{"formula": "CoP₂", "sg": "Pbca", "xc": "ML-hybrid DFT (HSE06)", "estimated band gap [eV]": 0.8}
{"formula": "AgMg₂GaS₄", "sg": "I4̄2m", "xc": "ML-hybrid DFT (HSE06)", "estimated band gap [eV]": 3.3}